Machine-learning estimates, not calculations

P4/nmm InBi(001) on Pnma MoGe2(101) by estimated r²SCAN+rVV10 => ideal work of separation 1.3 J/m^2
Sn(100) (I4₁/amd)/CuInTe₂(103) (I-42d) junction by estimated r²SCAN+rVV10 (remark: this method failed a lab check: work of separation) => ideal work of separation 0.7 J/m^2
Lu(0001) (P6₃/mmc)/InSb(111)A (F-43m) junction by estimated r²SCAN+rVV10 (remark: this method failed a lab check: work of separation) => ideal work of separation 2.2 J/m^2
Im-3m W(110) on Fm-3m Co2MnGa(111) by estimated r²SCAN+rVV10 => ideal work of separation 5.3 J/m^2